Neural-network predictions (not first-principles results).

We ran ML-HSE06 on the point defect C_O in cubic MgO2 (remark: further charges may be stable) and found that its (-/0) CTL above the VBM is 4.31 eV.
When amorphous Te70Sb16Ge14 is calculated with ML-r2SCAN+rVV10 (remark: a learned potential made the glass), the formation energy relative to the pure elements is 0.05 eV atom⁻¹.
We ran an ML model of the study of a defect (r2SCAN, against HSE06's band edges) on the point defect Pd_Al in ordered Ga0.875Al0.125As [F-43m] (remark: further charges may be stable) and found that its defect formation energy at mid-gap under the most favorable growth conditions is 1.81 eV.
When a Ta3Ca/a-HfSiO4 gate stack is calculated with ML-r2SCAN (remark: a learned potential made the glass; this method failed a lab check), the effective work function (EWF) is 3.68 eV.
When amorphous Te53S39Ge5As3 is calculated with ML-r2SCAN+rVV10 (remark: a learned potential made the glass), the density (d) is 4.52 g/cm³.
We ran ML-r2SCAN on the (111) facet of CsFrB2H8 [Pm-3m] and found that its surface energy γ is 0.11 J m-2.
We ran ML-HSE06 with spin–orbit coupling on a GaAs0.375Sb0.625/In0.625Al0.25Ga0.125P heterostructure, coherently strained to (001)-oriented InP (remark: this method failed a lab check) and found that its conduction band offset of In0.625Al0.25Ga0.125P with respect to GaAs0.375Sb0.625 is 0.11 eV.
We ran ML-r2SCAN+rVV10 with HSE06 band edges on a film of Cu (111) on SrMoO4 (001) and found that its electron barrier height is 0.94 eV.
We ran ML-r2SCAN+rVV10 on P63mc BeO(11-20) on F-43m LiZnP(110) (remark: this method failed a lab check) and found that its work of separation per unit area is 0.54 J m-2.
When a cubic TiN (100) contact on rhombohedral Tl2O (0001) is calculated with ML-r2SCAN+rVV10 with HSE06 band edges (remark: this method failed a lab check), the electron barrier height is -0.50 eV.
We ran ML-r2SCAN+rVV10 on C15H12O2Te [P-1] and found that its electron band mass is 4.8 m_e.
We ran ML-DD-RSH-CAM on the point defect Ni_Sn in SnBaF6 [R-3] (remark: further charges may be stable) and found that its (-/0) CTL above the VBM is 5.10 eV.